Surrogate-model predictions

Q: What does ML-estimated HSE06 give for B substituting for Zr and W occupying one Hf site side by side in HfZrO4 in Pc (an ordered alloy)?
A: The binding energy (attraction positive) for B_Zr(-1) + W_Hf(+1) → B_Zr–W_Hf(0) is 0.64 eV.

Task: estimate the estimated HSE06 result for interstitial Cl and the As-on-C substitution on neighbouring sites in diamond.
Answer: association energy for As_C(0) + Cl_i(-1) → As_C–Cl_i(-1) 1.72 eV

Task: estimate the ML-estimated HSE06 result for the Cu_i-F_i pair in wurtzite GaN.
Answer: pair binding energy (Cu_i(+1) + F_i(+1) → Cu_i–F_i(+2)) 0.51 eV

Task: estimate the ML-estimated HSE06 result for Cu on Mg's site next to Lu on Mg's site in rock-salt MgO.
Answer: pair binding energy for a Fermi level at the conduction band's bottom 0.55 eV

Task: estimate the ML-predicted HSE06 result for the 1NN complex of In substituting for Ge with a single Al atom replacing Ge in diamond-cubic Ge.
Answer: defect-pair binding energy for Al_Ge(-1) + In_Ge(-1) → Al_Ge–In_Ge(-2) -0.64 eV

Task: estimate the surrogate HSE06 result for a defect pair of F replacing N and interstitial vanadium in c-boron nitride.
Answer: binding energy ((F_N-vanadium_i)^{4+} from F_N^{2+} + vanadium_i^{2+}, positive means attraction) -2.2 eV

Q: What does ML-predicted HSE06 give for the Ge_C-H_i complex in 4H-SiC?
A: The Fermi-level-dependent binding energy at the conduction band's bottom is 0.16 eV.

Task: estimate the ML-estimated HSE06 result for Mg substituting for In as a nearest neighbour of one P atom in place of a host In atom in In0.5Ga0.5As, with In and Ga in alternate (001) planes (the real alloy is mostly random).
Answer: E_B (neutral) 1.02 eV

Task: estimate the ML-HSE06 result for the 1NN complex of an interstitial Na atom with a single As atom replacing O in rutile GeO2.
Answer: binding energy (attraction positive) for As_O(+1) + Na_i(+1) → As_O–Na_i(+2) 0.04 eV

Q: What does surrogate HSE06 give for the 1NN complex of one Na atom in an interstitial position with a single Zn atom replacing Si in α-quartz SiO2 in P3221?
A: The binding energy with the Fermi level at the conduction band's bottom is 0.63 eV.

Q: What does ML-HSE06 give for the first-neighbour pair formed by the Sn-on-Al substitution and substitutional B on the Al site in 2H-AlN?
A: The binding energy (positive if they attract) (between neutral defects) is 0.48 eV.

Task: estimate the ML-predicted HSE06 result for the Ga_Mo-O_S pair in 2H-MoS2 in P63/mmc.
Answer: charge-conserving binding energy for Ga_Mo(0) + O_S(0) → Ga_Mo–O_S(0) 0.31 eV